Estimates, from a fitted model

For each compound: ML-estimated band gap [eV]; ML-estimated incompressibility [GPa]; ML-estimated enthalpy of formation [eV/atom]; ML-estimated volume per atom [Å³]; ML-estimated melting point [kelvin]
Tl4Sn5As8Se24 (C2/m, #12), 1.12 26.5 -0.29 27 734
Mg2AgBiTe4, 0.70 42.3 -0.54 29 1102
Fm-3m K0.8Rb0.2I, 5.77 11.8 -1.70 46 888
Ca2MnNbO6, 1.54 156 -2.97 11.7 2053
As0.03P0.97I3, 2.43 8.1 -0.13 40 347
AlP0.6N0.4, 1.96 119 -0.99 15.7 2094
TeC3.4Zr0.6N4, 3.48 14.0 0.20 20 630
YbPdO3, 1.14 184 -2.08 11.6 1733
CsGdAs4S12, 2.26 19.0 -0.56 26 852
Ca3Sc2Fe2S2O5, 1.69 99 -2.70 14.4 1837
Na2Sc2Ag9As3S16, 1.80 49.0 -0.57 21 995
Co0.52Fe0.48Se2, 0.51 97 -0.38 17.2 1179
Cc Na2Be(GeS3)2, 3.16 28.5 -0.89 22 933
AsP2O7, 4.31 44.9 -2.00 12.3 851
SrCoNO, 0.72 95 -1.38 14.9 1556
Mn3Nb2S8, 1.28 59 -1.08 18.8 1401
Ti2NaF7, 5.14 58 -3.54 12.7 1079
Na6MnSi9Ni3S26, 2.23 31.4 -0.95 22 1021
Ba2MnAg1.86Se1.94Te0.06O2, 1.21 60 -1.72 20 1467
K4MnP2S8 (P-1, #2), 2.80 22.0 -1.09 26 957
K0.8Eu3Ag1.2Ge2Se8, 1.71 36.7 -1.25 27 1193
SrWO2Cl, 1.04 84 -2.32 16.2 1563
Tb7O5F11, 6.84 123 -4.24 13.5 2016
CdAg2As0.04P1.96S6, 2.50 33.9 -0.38 21 939